Approximate values from a learned model for possibly hypothetical materials (not first-principles results)

Formula & Space group & Method & Direct absorption onset at α = 10 μm⁻¹ [eV] \\
\hline
orthorhombic Bi$_{24}$O$_{41}$P$_{2}$ & P222, no. 16 & ML-r2SCAN shifted to the HSE06 gap + SOC & 3.6 \\
BaBe2O3 & Immm & ML-r2SCAN shifted to the HSE06 gap & 6.7 \\